Estimates from a network trained on simulations for materials that may not exist (not calculations).

ML-DFT-HSE06 run on Be1 Cl4 Sr1 (space group P2₁/c, monoclinic) finished: estimated band gap E_g = 7.19 eV
ML-DD-r²SCANH run on Ca1 O3 Ti1 (space group P1̄, triclinic) finished: estimated band gap E_g = 7.20 eV
ML-DFT-HSE06 run on Al3 Ru1 Y10 (space group P6₃/mmc, hexagonal) finished: estimated band gap E_g = 0.00 eV
ML-DFT-HSE06 run on Li4 Nb4 Ni1 O12 (space group P2₁, monoclinic) finished: estimated band gap E_g = 1.50 eV
ML-DFT-HSE06 run on Cu1 F45 Fr7 Pu7 (space group R3, rhombohedral) finished: estimated band gap E_g = 2.45 eV
ML-DFT-HSE06 run on B2 O6 Rh1 Sr1 (space group R3̄, rhombohedral) finished: estimated band gap E_g = 1.54 eV
ML-DFT-HSE06 run on Be1 Cu2 Se1 Si1 Te3 (space group Pc, monoclinic) finished: estimated band gap E_g = 1.41 eV
ML-DFT-HSE06 run on Cl3 F1 Sr2 (space group C2/m, monoclinic) finished: estimated band gap E_g = 6.77 eV
ML-DFT-HSE06 run on Cd14 Ge1 Te16 (space group I4̄2m, tetragonal) finished: estimated band gap E_g = 1.08 eV
ML-DFT-HSE06 run on Ti2OsPtAs2 (space group I-42d) finished: estimated band gap E_g = 1.49 eV
ML-DFT-HSE06 run on Br9 Cl12 Cs6 P1 Pt3 (space group R32, rhombohedral) finished: estimated band gap E_g = 2.44 eV
ML-DFT-HSE06 run on Cr1 Cu2 O5 (space group I4₁/amd, tetragonal) finished: estimated band gap E_g = 2.45 eV
ML-DFT-HSE06 run on Bi2 Si1 Te5 (space group P1̄, triclinic) finished: estimated band gap E_g = 0.74 eV
ML-GW (G0W0 from HSE06) run on Au1 Hg1 Li4 S8 Sn2 (space group C2, monoclinic) finished: estimated band gap E_g = 1.43 eV
ML-DFT-HSE06 run on C1 P1 S1 Sc3 (space group P3̄m1, trigonal) finished: estimated band gap E_g = 0.00 eV
ML-DFT-HSE06 run on Ba15U3Tl3Sn2S28 (space group Cc) finished: estimated band gap E_g = 1.99 eV
ML-DFT-HSE06 run on Bi2 Sr1 Zr1 (space group R3̄m, rhombohedral) finished: estimated band gap E_g = 0.00 eV
ML-DFT-HSE06 run on Ag1 Hg2 In1 S6 Si1 (space group Pmn2₁, orthorhombic) finished: estimated band gap E_g = 1.92 eV
ML-DFT-HSE06 run on Ba1 Bi4 Ge3 O15 Si1 (space group Cm, monoclinic) finished: estimated band gap E_g = 4.31 eV
ML-DFT-HSE06 run on In4SiAg4GeS12 (space group Cc) finished: estimated band gap E_g = 2.05 eV
ML-DD-r²SCANH with spin-orbit coupling run on C₆H₁₆CdN₂O₁₁ (space group C2/c, monoclinic) finished: estimated band gap E_g = 8.72 eV
ML-DFT-HSE06 run on LiCeO(SbO4) (space group P21/c) finished: estimated band gap E_g = 3.69 eV
ML-DFT-HSE06 run on CaNd2Si6O16·5H2O (space group P21) (remark: 4f levels left out) finished: estimated band gap E_g = 6.89 eV
ML-DFT-HSE06 run on F3 Ni1 O3 Sc1 (space group P2₁2₁2₁, orthorhombic) finished: estimated band gap E_g = 2.46 eV